Estimates, from a fitted model

# ML-estimated band gap [eV]; ML-estimated thermal conductivity [W/mK]; ML-estimated volume per atom [Å³]
C2H5As0.1P2.9N4SCl4 is 3.84, 1.82, 16.3
Sr0.999Eu0.001ClI is 5.89, 0.83, 32
Ga1.97In0.03HgSe4 is 1.93, 1.25, 25
GaSb0.9As0.1 is 0.65, 12.1, 28
Te0.4675P0.0825PbSe0.35S0.1 is 0.40, 0.70, 30
Cs4HgCl6 is 4.35, 0.380, 36
K2ZnAu4S4 [Ibam] is 2.57, 0.84, 24
Rb2HfSi2O7 is 6.54, 2.15, 14.7
Ho2HfSe5 is 0.81, 1.15, 23
Na2CdSi0.62Ge0.38S4 is 3.08, 1.08, 23
SmAu3O6 is 1.88, 4.33, 13.5
Tl2InFeTe4 is 0.67, 0.486, 31
KGa2AgSe4 is 1.93, 0.78, 27
CaFeP2O7 is 3.61, 2.66, 11.7
Si2BeP4Cd [I-4] is 2.21, 16.0, 18.7
Sr3Zr3AgF20 is 3.98, 1.09, 14.9